Machine-learning estimates, not calculations

crystal & system & functional & charge-conserving binding energy for As_Ga(0) + Ba_Ga(-1) → As_Ga–Ba_Ga(-1) [eV] \\
\hline
wurtzite GaN & As on Ga's site next to Ba on Ga's site & ML-estimated HSE06 & 0.58 \\